A fitted model's guesses for possibly hypothetical materials (not calculations):

ML-r²SCAN gives RuSnTi₂O₈ in Cmmm, No. 65 a r2SCAN gap without the coupling of 0.6 eV.
ML-r²SCAN predicts that C$_{12}$H$_9$F$_3$O$_2$Si in P$\bar{1}$, no. 2 has a r2SCAN gap without the coupling of 3.1 eV.
ML-r²SCAN predicts that Y3Li3ZrS8 in R-3m has a r2SCAN gap without the coupling of 1.9 eV.
ML-r²SCAN gives La$_2$Al$_2$Co$_3$NiO$_{10}$ in Fmmm, no. 69 a r2SCAN gap without the coupling of 1.2 eV.
ML-r²SCAN predicts that C10H6AgNO2 in P-1 has a r2SCAN gap without the coupling of 2.1 eV.
ML-r²SCAN gives YIn$_3$Ge$_2$Cl$_{12}$ in Fm$\bar{3}$m, no. 225 a r2SCAN gap without the coupling of 3.1 eV.
ML-r²SCAN predicts that ordered Mg$_{0.5}$Cd$_{0.5}$SiSb$_2$ in I$\bar{4}$, no. 82 has a r2SCAN gap without the coupling of 1.0 eV.
ML-r²SCAN gives ordered Na$_{0.5}$Li$_{0.5}$CaSCl in R3c, no. 161 a r2SCAN gap without the coupling of 3.9 eV.
ML-r²SCAN gives H$_2$SnSe$_3$ in Fdd2, no. 43 a r2SCAN gap without the coupling of 1.4 eV.
ML-r²SCAN predicts that KMoS2 in P-62m has a r2SCAN gap without the coupling of 0.8 eV.
ML-r²SCAN predicts that Hf$_3$Nb$_6$Sn$_2$Sb$_4$O$_{35}$ in Pa$\bar{3}$, no. 205 has a r2SCAN gap without the coupling of 3.7 eV.
ML-r²SCAN gives Sr2LaScAg2S6 in Pc a r2SCAN gap without the coupling of 1.6 eV.
ML-r²SCAN gives Na2CaGeI6 in R3 a r2SCAN gap without the coupling of 3.3 eV.
ML-r²SCAN predicts that Y$_2$MgPo$_4$ in Pnma, no. 62 has a r2SCAN gap without the coupling of 1.3 eV.
ML-r²SCAN predicts that LaBiW2O9 in C2/c has a r2SCAN gap without the coupling of 3.9 eV.
ML-r²SCAN predicts that Ba$_6$La$_6$Mg$_2$TeSe$_{16}$ in I4/mmm, no. 139 has a r2SCAN gap without the coupling of 1.4 eV.
ML-r²SCAN predicts that RbCaCoH$_6$ in F$\bar{4}$3m, no. 216 has a r2SCAN gap without the coupling of 2.5 eV.
ML-r²SCAN predicts that K$_2$SO$_2$ in P$\bar{1}$, no. 2 has a r2SCAN gap without the coupling of 3.3 eV.
ML-r²SCAN gives Ca$_2$TiO$_4$ in I4/mmm, no. 139 a r2SCAN gap without the coupling of 2.4 eV.
ML-r²SCAN gives ordered K$_{0.5}$Rb$_{0.5}$LiCd$_3$S$_4$ in Cm, no. 8 a r2SCAN gap without the coupling of 2.0 eV.
ML-r²SCAN predicts that MnP$_2$O$_6$ in Pmna, no. 53 has a r2SCAN gap without the coupling of 4.0 eV.
ML-r²SCAN predicts that CsZnScSe$_3$ in Cmcm, no. 63 has a r2SCAN gap without the coupling of 2.0 eV.
ML-r²SCAN gives Tl$_4$Cu$_3$CdF$_{12}$ in Im$\bar{3}$, no. 204 a r2SCAN gap without the coupling of 1.4 eV.
ML-r²SCAN gives Li$_2$MgSe$_2$ in P$\bar{3}$m1, no. 164 a r2SCAN gap without the coupling of 3.4 eV.